Machine-learning estimates for materials that may not exist (not simulated directly).

1. NaK2Ag3Sb2 [R-3m]: ML-DFT-HSE06 estimated direct gap E_g,dir with spin-orbit coupling included 1.23 eV
2. rhombohedral TlRa3IrO6 [R-3c]: ML-DFT-r2SCAN estimated direct gap E_g,dir with spin-orbit coupling included 0.47 eV
3. triclinic Na3BiSe3 [P1]: ML-GW (G0W0@r2SCAN) estimated direct gap E_g,dir with spin-orbit coupling included 2.62 eV
4. orthorhombic BaNb2O4 [P212121]: ML-DFT-r2SCAN estimated direct gap E_g,dir with spin-orbit coupling included 1.12 eV
5. monoclinic KLiMnAs2O6 [P21]: ML-DFT-HSE06 estimated direct gap E_g,dir with spin-orbit coupling included 4.61 eV
6. orthorhombic Rb2HgSnS4 [Pmn21]: ML-r2SCAN+rVV10 estimated direct gap E_g,dir with spin-orbit coupling included 2.05 eV
7. FrAuSiC3 [P21/c]: ML-r2SCAN+rVV10 estimated direct gap E_g,dir with spin-orbit coupling included 1.58 eV
8. monoclinic Sc3BiO3 [C2/m]: ML-DFT-HSE06 estimated direct gap E_g,dir with spin-orbit coupling included 0.87 eV
9. Rb2CeYSe4 [Pm]: ML-r2SCAN+rVV10 estimated direct gap E_g,dir with spin-orbit coupling included 0.83 eV
10. triclinic Bi3Ta2O2N5 [P-1]: ML-DFT-HSE06 estimated direct gap E_g,dir with spin-orbit coupling included 2.01 eV
11. orthorhombic astatine monobromide [Cmc21]: ML-DFT-HSE06 estimated direct gap E_g,dir with spin-orbit coupling included 1.65 eV
12. triclinic AgBiZn2Br8 [P-1]: ML-r2SCAN+rVV10 estimated direct gap E_g,dir with spin-orbit coupling included 1.85 eV
13. triclinic MgCdSeS [P-1]: ML-DFT-HSE06 estimated direct gap E_g,dir with spin-orbit coupling included 2.60 eV
14. monoclinic Na8Pd4TeS7 [Pm]: ML-DFT-HSE06 estimated direct gap E_g,dir with spin-orbit coupling included 1.78 eV
15. orthorhombic Sr2ThO4 [Pnnm]: ML-DFT-HSE06 estimated direct gap E_g,dir with spin-orbit coupling included 4.94 eV
16. monoclinic C2H8Cl6CuNZr [P21/c]: ML-r2SCAN+rVV10 estimated direct gap E_g,dir with spin-orbit coupling included 2.21 eV
17. hexagonal Nd3NiGaSe7 [P63]: ML-DFT-r2SCAN (remark: 4f levels left out) estimated direct gap E_g,dir with spin-orbit coupling included 1.29 eV
18. Fr3TaF8 [I-42m]: ML-DFT-HSE06 estimated direct gap E_g,dir with spin-orbit coupling included 6.95 eV
19. hexagonal SiMoSe2S2 [P-6m2]: ML-r2SCAN+rVV10 estimated direct gap E_g,dir with spin-orbit coupling included 1.14 eV
20. hexagonal NaTl3Cr2O8 [P63mc]: ML-DFT-r2SCAN estimated direct gap E_g,dir with spin-orbit coupling included 2.67 eV
21. monoclinic TlTaO4 [Cm]: ML-DFT-HSE06 estimated direct gap E_g,dir with spin-orbit coupling included 3.14 eV
22. rhombohedral Al2TlGa7W2O20 [R3c]: ML-DFT-HSE06 estimated direct gap E_g,dir with spin-orbit coupling included 3.93 eV
23. Li6ZnCd2Ge3S12 [P3m1]: ML-GW (G0W0@r2SCAN) estimated direct gap E_g,dir with spin-orbit coupling included 3.25 eV
24. LiPS3 [C2/m]: ML-DFT-r2SCAN estimated direct gap E_g,dir with spin-orbit coupling included 2.36 eV
25. monoclinic Ca3Zn3In2Te9 [C2]: ML-GW (G0W0@r2SCAN) estimated direct gap E_g,dir with spin-orbit coupling included 2.42 eV
26. orthorhombic AuPS [Pca21]: ML-r2SCAN+rVV10 estimated direct gap E_g,dir with spin-orbit coupling included 1.01 eV
27. monoclinic Ge12H10O12Pb3 [C2/c]: ML-r2SCAN+rVV10 estimated direct gap E_g,dir with spin-orbit coupling included 2.77 eV
28. monoclinic Rb2SeS3 [P21/c]: ML-DFT-HSE06 estimated direct gap E_g,dir with spin-orbit coupling included 3.34 eV
29. orthorhombic Ca4LuNb2TlS2O17 [Fdd2]: ML-DFT-HSE06 estimated direct gap E_g,dir with spin-orbit coupling included 4.62 eV
30. RbScBeCdSe4 [P21/m]: ML-r2SCAN+rVV10 estimated direct gap E_g,dir with spin-orbit coupling included 1.80 eV
31. Rb6NaLi2Lu3As6 [Ibam]: ML-DFT-HSE06 estimated direct gap E_g,dir with spin-orbit coupling included 1.84 eV
32. monoclinic Ag3TeBr7 [Cm]: ML-r2SCAN+rVV10 estimated direct gap E_g,dir with spin-orbit coupling included 1.58 eV